{"formula": "MgTeO4", "sg": "Cmcm", "xc": "ML-GW (G0W0@r2SCAN)", "predicted energy gap [eV]": 4.52}
{"formula": "WMo2Te6", "sg": "Cmcm", "xc": "ML-DFT-HSE06", "predicted energy gap [eV]": 1.26}
{"formula": "TiBr2Cl", "sg": "Amm2", "xc": "ML-DFT-HSE06", "predicted energy gap [eV]": 2.48}
{"formula": "NaHf2N3", "sg": "P-3m1", "xc": "ML-DFT-HSE06", "predicted energy gap [eV]": 2.87}
{"formula": "ordered CaHf0.25Ti0.75O3", "sg": "I4mm", "xc": "ML-DFT-HSE06", "predicted energy gap [eV]": 3.88}
{"formula": "Mg(OCN)2", "sg": "C2/c", "xc": "ML-DFT-HSE06", "predicted energy gap [eV]": 5.03}
{"formula": "La3NiAl2O9", "sg": "P321", "xc": "ML-DFT-HSE06", "predicted energy gap [eV]": 1.33}
{"formula": "digold trioxide", "sg": "Cmc21", "xc": "ML-HSEsol", "predicted energy gap [eV]": 2.47}
{"formula": "KTlCl4", "sg": "C2/m", "xc": "ML-DFT-HSE06", "predicted energy gap [eV]": 3.41}
{"formula": "Na2AgSbS3", "sg": "P21/c", "xc": "ML-DFT-HSE06", "predicted energy gap [eV]": 2.49}
{"formula": "ordered LiTa0.125Nb0.875O3", "sg": "R3", "xc": "ML-DFT-HSE06", "predicted energy gap [eV]": 5.07}
{"formula": "Y3Ga2Co7", "sg": "R-3m", "xc": "ML-DFT-HSE06", "predicted energy gap [eV]": 0.00}